ML-r2SCAN predicts that a crystalline MoCuN2 gate electrode on alumina, with 4.5 O/nm² at the interface (remark: a learned potential made the glass; this method failed a lab check) has an effective work function of 5.46 eV.
ML-r2SCAN predicts that CdLu on amorphous SiO2 (remark: a learned potential made the glass; this method failed a lab check) has an effective work function of 3.44 eV.
ML-r2SCAN predicts that a NbPd gate electrode on zirconia (remark: a learned potential made the glass; this method failed a lab check) has an effective work function of 4.13 eV.
ML-r2SCAN gives a Zn3Mo gate electrode on hafnium oxide (remark: a learned potential made the glass; this method failed a lab check) an effective work function of 3.81 eV.
ML-r2SCAN gives a crystalline NbRu gate electrode on hafnium silicate, with 4.5 O/nm² at the interface (remark: a learned potential made the glass; this method failed a lab check) an effective work function of 4.68 eV.
ML-r2SCAN predicts that a Lu3Cr gate electrode on silica (remark: a learned potential made the glass; this method failed a lab check) has an effective work function of 3.31 eV.
ML-r2SCAN gives a crystalline CuRh gate electrode on silica (remark: a learned potential made the glass; this method failed a lab check) an effective work function of 4.77 eV.
ML-r2SCAN gives Al3Ti on amorphous HfSiO4 (remark: a learned potential made the glass; this method failed a lab check) an effective work function of 3.90 eV.
ML-r2SCAN gives a Ta3W gate electrode on hafnium silicate (remark: a learned potential made the glass; this method failed a lab check) an effective work function of 4.15 eV.
ML-r2SCAN predicts that largely disordered La3Ru on amorphous HfSiO4 with 2 O/nm² between them (remark: a learned potential made the glass; this method failed a lab check) has an effective work function of 3.58 eV.
ML-r2SCAN gives a crystalline IrNb gate electrode on hafnium silicate (remark: a learned potential made the glass; this method failed a lab check) an effective work function of 4.48 eV.
ML-r2SCAN predicts that a Ta3Cr gate electrode on hafnium oxide (remark: a learned potential made the glass; this method failed a lab check) has an effective work function of 3.75 eV.
ML-r2SCAN gives a NbSc gate electrode on hafnium silicate, with 7 O/nm² at the interface (remark: a learned potential made the glass; this method failed a lab check) an effective work function of 3.72 eV.
ML-r2SCAN predicts that a CrTa gate electrode on silica (remark: a learned potential made the glass; this method failed a lab check) has an effective work function of 4.02 eV.
ML-r2SCAN gives a Tc3W gate electrode on hafnium oxide, with 7 O/nm² at the interface (remark: a learned potential made the glass; this method failed a lab check) an effective work function of 4.75 eV.
ML-r2SCAN gives a crystalline Zr3Mo gate electrode on silica (remark: a learned potential made the glass; this method failed a lab check) an effective work function of 3.58 eV.